Machine-learning estimates, not calculations

Compound & Method & Work of separation [J m⁻²] \\
\hline
P-3m1 HfTe2(0001) on Fm-3m Pt(111) & ML-predicted r2SCAN+rVV10 & 1.23 \\
β-Co(100)/cubic ZrRh$_{3}$(100) stack & ML-predicted r2SCAN+rVV10 & 4.29 \\